Estimates, from a fitted model

compound | ML-estimated average volume per atom [Å³]
Ba3FeP2O9 14.50
FeGe4 (iron germanide) 16.25
HfGeMo 17.01
Pnma BHIN 19.24
LiSrBSe3 23.3
In-Fe compound InFe 17.48
SrC2P2O2 16.68
Lu2Pd3Ge6 (lutetium palladium germanide) 17.92
LaBi4Br4 34.5
Ni5Se3 (nickel selenide) 14.81
Li2Ag2SO5 12.09
VC0.82N0.18 9.17
Na3AlSe2O7 13.04
TlPH3O4F 12.50
NbCu2As2S8 21.3
RbBa2Br5 (rubidium barium bromide) 35.7
SrLu2O4 (strontium lutetium oxide) 14.02
Sr-Zn-Mn-Bi compound SrZn0.3Mn0.7Bi2 30.0
BaPdBr4 (barium palladium bromide) 32.6
NaCu2BP2H2O10 10.16
TiS2O8 12.07
NaNdMo2O8 (sodium neodymium molybdenum oxide) 13.95
Te11H4SNF3 22.8
Sr3WCl2.1H0.9O6 17.12
SnS3 (tin sulfide) 22.6
SrSm2PtO5 14.09
Te0.6Mn0.4O (No. 189) 16.42
NaFe3Sb3H4O12F2 10.76
Ta5As4Ga4 16.77
K6Mg2Te4SO16 16.13
GdAlAu2 19.53
Na2SiH6 (No. 164) 10.41